Output of a DFT surrogate for known or invented materials.

ML-r²SCAN gives HfPd2F8 (C2/m) an estimated aV (lowest direct gap) of 0.23 eV.